1. triclinic AuV3S6 (gold vanadium sulfide) in P-1, no. 2: ML-r2SCAN modulus of elasticity in shear 23.9 GPa